Compound	Space group	Method	Highest polar longitudinal frequency [cm-1]
CaBe8N6	R-3	ML-r2SCAN+rVV10 and r2SCAN	1058